Machine-learning estimates, not calculations

When vacancy-mediated Al diffusion on the Zr sublattice in ZrO2 (zirconium dioxide) (P21/c) (monoclinic, 5- charge state) is calculated with estimated HSE06 hybrid DFT, the migration barrier is 2.26 eV. We ran ML-predicted r2SCAN meta-GGA on La migration by the vacancy mechanism in Ga2O3 (C2/m) (β-phase, on Ga's site, paired with a vacancy of Ga, charge -3) and found that its migration barrier is 2.39 eV. When a Zr–K defect pair (Zr_Hf–K_i) in o-hafnia (Pca21) is calculated with surrogate HSE06 hybrid DFT, the complex binding energy (energy cost of separating the pair) for neutral defects is 0.5 eV. We ran surrogate HSE06 hybrid DFT on a Ge–Na defect pair (Ge_Al–Na_i) in wurtzite aluminum nitride and found that its complex binding energy (energy cost of separating the pair) for (Ge_Al-Na_i)⁰ formed from Ge_Al⁻¹ + Na_i⁺¹ is 1.12 eV. We ran surrogate HSE06 hybrid DFT on N migration by the interstitial mechanism in SiC (P63mc) (4H, charge +1) and found that its migration barrier is 2.63 eV. We ran estimated HSE06 hybrid DFT on a C–H defect pair (C_i–H_i) in α-aluminum oxide (remark: shallow levels aren't counted) and found that its acceptor ionization energy (-1/0) is 4.39 eV. When Ca on Ga's site next to interstitial N in wurtzite GaN (P63mc) is calculated with surrogate HSE06 hybrid DFT (remark: shallow levels aren't counted), the acceptor ionization energy (-1/0) is 2.48 eV. We ran surrogate HSE06 hybrid DFT on a F–Mn defect pair (F_i–Mn_i) in diamond cubic silicon (Fd-3m) (remark: shallow levels aren't counted) and found that its E_c − ε(+1/+2) is 1.05 eV. When an Ag–Al defect pair (Ag_Si–Al_Si) in alpha-quartz silicon dioxide is calculated with ML-estimated HSE06 hybrid DFT, the complex binding energy (energy cost of separating the pair) for n-type limit, E_F = E_c is -2.16 eV. We ran ML-HSE06 hybrid DFT on a F–Sn defect pair (F_O–Sn_Zn) in InGaZnO4 (IGZO) (P2/m) (modeled as an ordered alloy) and found that its complex binding energy (energy cost of separating the pair) for (F_O-Sn_Zn)⁺³ formed from F_O⁺¹ + Sn_Zn⁺² is -1.06 eV. When interstitial C next to interstitial F in cubic Sc2O3 (Ia-3) is calculated with estimated HSE06 hybrid DFT (remark: shallow levels aren't counted), the E_c − ε(-1/0) is 2.23 eV. When a Cu–Be defect pair (Cu_Zn–Be_i) in sphalerite (zinc sulphide) is calculated with ML-estimated HSE06 hybrid DFT, the complex binding energy (energy cost of separating the pair) for (Cu_Zn-Be_i)⁺¹ formed from Cu_Zn⁻¹ + Be_i⁺² is 1.53 eV. When a Cl–In defect pair (Cl_As–In_Ga) in zinc-blende gallium(III) arsenide (F-43m) is calculated with ML-estimated HSE06 hybrid DFT, the complex binding energy (energy cost of separating the pair) for (Cl_As-In_Ga)⁺² formed from Cl_As⁺² + In_Ga⁰ is 0.2 eV. When a Se–H defect pair (Se_S–H_i) in tungstenite (tungsten disulphide) (P63/mmc) is calculated with estimated HSE06 hybrid DFT, the complex binding energy (energy cost of separating the pair) for neutral defects is 0.01 eV.